ML-r²SCAN gives monoclinic Er$_5$Ni$_2$Ge$_{10}$Au$_3$ in Pm (remark: 4f levels left out) an estimated E$_{gap}$ of 0.00 eV.

ML-r²SCAN+rVV10 predicts that monoclinic CaCu$_2$Bi$_2$ in P2$_1$/m has an estimated E$_{gap}$ of 0.00 eV.

ML-r²SCAN+U gives Cr7MoO24 in P-62m an estimated E$_{gap}$ of 1.96 eV.

ML-r²SCAN gives rhombohedral HfZr$_6$Ti$_3$MoC$_{10}$ in R3m an estimated E$_{gap}$ of 0.00 eV.